# Estimates from a network trained on simulations for materials that may not exist

Task: estimate the ML-DFT-r2SCAN result for Sc₅In₂BRu₆W₃ [P2₁/m].
Answer: bulk modulus B0 170 GPa

Task: estimate the ML-DFT-r2SCAN result for a dilute Se dopant in alpha-Ta.
Answer: solution energy relative to the elemental solute 0.08 eV